formula, space group, case, theory, remark, result
Cu3NiIr6Pt5, Cmmm, -, ML-r²SCAN, -, ħω_p (r²SCAN) 4.7 eV
CsKTa2Se4, R3m, -, ML-HSE06, -, estimated bandgap 0.9 eV
Ti2La4C5, R-3m, -, ML-HSE06, -, estimated bandgap 0.0 eV
TaPTe, P4/nmm, -, ML-r²SCAN, -, ħω_p (r²SCAN) 3.1 eV
Ca3Zn2Ga, P4/mmm, -, ML-r²SCAN, -, ωp 5.7 eV
ML BiOBr supported on CoSi2 (111), -, -, ML-r²SCAN+rVV10 with HSE06 band edges, this method failed a lab check, n-type Schottky barrier 0.1 eV
Mg3Ti16GaSN17(10-11) surface, P-6m2, -, an ML model of the study of adsorption in HSE06+D4 (starting from r²SCAN's structures), -, adsorption energy ΔE_C calculated with HSE06+D4 2.1 eV
sodalite-type Mg4P6N12S, -, S-site H, ML-HSE06, further charges may be stable, charge-state transition level (−/0) referenced to the VBM 4.4 eV
Co3SnC, Pm-3m, -, ML-r²SCAN, -, ωp 3.0 eV
ML ZrNCl supported on Pd (100), -, -, ML-r²SCAN+rVV10, -, unrelaxed separation energy per unit area 0.6 J m⁻²
amorphous Sb54Al30Y16 oxynitride with 24% N, -, -, ML-r²SCAN, a learned potential made the glass, estimated band gap (tail states included) 2.4 eV
CsTlSe2, C2/c, -, "an ML model of a calculation of effective masses (r²SCAN on HSE06's structure, without spin-orbit coupling)", -, average hole effective mass 2.2 m₀
amorphous Bi53Zr47 oxide, -, -, ML-r²SCAN+rVV10, a learned potential made the glass, mass per unit volume 7.2 g/cm³
ZrRu2 on α-Ga2O3(0001), -, -, ML-r²SCAN with HSE06 band edges, this method failed a lab check, n-type Schottky barrier 0.3 eV
monolayer HfSe2 on Ru(0001), -, -, ML-r²SCAN+rVV10, -, unrelaxed separation energy per unit area 1.4 J m⁻²
LuTc on amorphous Al2O3, -, -, ML-r²SCAN, a learned potential made the glass; this method failed a lab check, WF_eff 3.4 eV
Fe2CoAgF10, P-1, -, ML-r²SCAN+U, -, bulk elastic modulus 41 GPa
"AlAs/GaP0.25As0.75 heterostructure, (001) orientation, at the in-plane lattice constant of GaAs", -, -, ML-HSE06 + SOC, this method failed a lab check, Ev(AlAs) - Ev(GaAs0.75P0.25) -0.5 eV
KMgVO4, Pnma, -, ML-r²SCAN, -, electronic contribution to the dielectric constant 3.0
amorphous Al55B22C21Ti2 oxide, -, -, ML-r²SCAN+rVV10, a learned potential made the glass, tensile modulus 96 GPa
R-3c RhF3(01-12) on P4/nmm Ba2OTe(001), -, -, ML-r²SCAN+rVV10 with HSE06 band edges, -, Ev(RhF3) - Ev(Ba2OTe) -1.5 eV
amorphous Sc66Al28Ti6 oxide, -, -, ML-HSE06, a learned potential made the glass, estimated band gap (tail states included) 4.8 eV
lanthanum bromide (LaBr3), P1, T/K = 300, ML-r²SCAN+rVV10, -, isotopically pure lattice thermal conductivity 1.0 W m-1 K-1
Y2Ti2N3, C2/m, (100) surface, ML-r²SCAN, -, work function Φ 4.2 eV